A fitted model's guesses for possibly hypothetical materials

When an Y-on-Sr substitution (YSr) in Ba5SrO6 (C2/m) is calculated with ML-r2SCAN with HSE06 band edges (remark: further charges may be stable), the (+/0) donor level above the valence band is 3.46 eV.